Machine-learning estimates, not calculations

Se replacing Si paired with vanadium replacing Si in 4H-SiC was studied in ML-predicted DFT-HSE06, where its E_bind for E_F at the CBM (positive if bound) equals 0.44 eV.

As on O's site next to O on Hf's site in HfO2 [Pca21] was studied in ML-DFT-HSE06, where its E_bind for E_F at the CBM (positive if bound) equals 0.82 eV.

Te on N's site next to interstitial O in beta-Si3N4 [P63/m] was studied in surrogate DFT-HSE06, where its E_bind for (Te_N–O_i)^• from Te_N^• + O_i^× (positive if bound) equals 1.42 eV.

Within estimated DFT-HSE06, Re replacing Al paired with Ti replacing Al in α-Al2O3 [R-3c, No. 167] is found to have an E_bind for (Re_Al–Ti_Al)′ from Re_Al^× + Ti_Al′ (positive if bound) of 0.83 eV.